Estimated by a model fitted to DFT

{"formula": "Pm-3m LiTl(100) on Pnma Co2Si(001)", "xc": "ML-predicted r²SCAN+rVV10", "work of separation [J/m²]": 2.01}
{"formula": "Ru4Si3(001) covered by Ru2Si(001)", "xc": "ML-predicted r²SCAN+rVV10", "work of separation [J/m²]": 5.5}